Machine-learning estimates, not calculations

When an iodine–oxygen defect pair (I_N–O_i) in BN (F-43m) is calculated with surrogate HSE06 (remark: shallow levels aren't counted), the (2+/0) charge transition level below the CBM is 3.2 eV.

When a strontium–fluorine defect pair (Sr_Si–F_i) in α-quartz SiO2 is calculated with estimated HSE06 (remark: shallow levels aren't counted), the (−/2−) charge transition level below the CBM is 4.03 eV.